Machine-learning estimates, not calculations

monoclinic HfO2, C in place of one O atom next to Mo on the Hf site by ML-predicted HSE06 (remark: shallow levels aren't counted) -> +3/0 ionization level above the VBM 2.34 eV